| compound | symmetry | method | Debye temperature [K] |
|---|---|---|---|
| Sr5Mg15Zn4 | Cmmm | ML-DFT-r2SCAN | 278 |
| Hf2AlZnIn7Ir | P21/m | ML-DFT-r2SCAN | 239 |
| BaCuBe12 | Fm-3c | ML-DFT-r2SCAN | 783 |
| YWFe | P4/nmm | ML-r2SCAN+rVV10 | 288 |
| ThTi2O6 | C2/c | ML-DFT-r2SCAN | 482 |
| Y2CuPt3O5 | C2 | ML-DFT-r2SCAN | 297 |
| BaBi2S4 | Pnma | ML-DFT-r2SCAN | 216 |
| TiZr2NiIr2Ga3 | Amm2 | ML-DFT-r2SCAN | 368 |
| Sr2Pd2Sn | Fdd2 | ML-DFT-r2SCAN | 212 |
| Ca2Pt4Si3As | P-4m2 | ML-DFT-r2SCAN | 229 |
| Ba16La3In5Au6 | Cmmm | ML-DFT-r2SCAN | 129 |
| Na3LiAs16N28 | C2/c | ML-DFT-r2SCAN | 446 |
| CaAuIn5 | P4/mmm | ML-DFT-r2SCAN | 158 |
| Sr2GaSi2 | C2/m | ML-DFT-r2SCAN | 327 |
| C4H14N2O7S2Mg | P-1 | ML-r2SCAN+rVV10 | 396 |
| TiZn4Si2Pt19 | Pm-3m | ML-DFT-r2SCAN | 300 |
| CoBPd4AuC | P4/mmm | ML-DFT-r2SCAN | 323 |
| Mg5Sc2BeO4 | C2 | ML-DFT-r2SCAN | 615 |
| MgIr6Sn | P4/mmm | ML-DFT-r2SCAN | 337 |
| Sc8Y | I4/mmm | ML-DFT-r2SCAN | 324 |
| TiFeRuSi | F-43m | ML-DFT-r2SCAN | 625 |
| CdAlSiAs3 | Cm | ML-r2SCAN+rVV10 | 326 |
| Rb2Sr3Al2F14 | I213 | ML-DFT-r2SCAN | 340 |
| Sr5SeS4 | I4mm | ML-DFT-r2SCAN | 322 |